At the ML-r2SCAN with HSE06 band edges level, a Re₂P contact on InGaP₂ (001) (remark: this method failed a lab check) shows an n-type SBH of 0.81 eV.
At the ML-r2SCAN with HSE06 band edges level, a Pd₂As contact on InP (100) (remark: this method failed a lab check) shows an n-type SBH of 0.45 eV.
According to ML-r2SCAN with HSE06 band edges, an IrGa contact on AlGaN₂ (101̄0) (remark: this method failed a lab check) has an n-type SBH of 1.89 eV.
At the ML-r2SCAN with HSE06 band edges level, EuSi2 on Si(001), with segregated Er (remark: this method failed a lab check; 4f levels left out) shows an n-type SBH of 0.34 eV.
According to ML-r2SCAN with HSE06 band edges, AuCu3 on CdSe(0001) (remark: this method failed a lab check) has an n-type SBH of 0.04 eV.
According to ML-r2SCAN with HSE06 band edges, a La₂Sn₅ contact on Si (110) (remark: this method failed a lab check) has an n-type SBH of 0.65 eV.
According to ML-r2SCAN with HSE06 band edges, a VRh contact on ZnSe (001) (remark: this method failed a lab check) has an n-type SBH of 1.23 eV.
According to ML-r2SCAN with HSE06 band edges, a Ti₃Cu₄ contact on InAs (100) (remark: this method failed a lab check) has an n-type SBH of -0.45 eV.
At the ML-r2SCAN with HSE06 band edges level, YPb3 on α-Ga2O3(0001) (remark: this method failed a lab check) shows an n-type SBH of 0.43 eV.
According to ML-r2SCAN with HSE06 band edges, an YIr₂ contact on Ge (111) (remark: this method failed a lab check) has an n-type SBH of 0.47 eV.
According to ML-r2SCAN with HSE06 band edges, a ZrAl₃ contact on InP (100) (remark: this method failed a lab check) has an n-type SBH of 0.24 eV.
According to ML-r2SCAN with HSE06 band edges, a TiAl₃ contact on 4H-SiC (0001̄) (remark: this method failed a lab check) has an n-type SBH of 2.23 eV.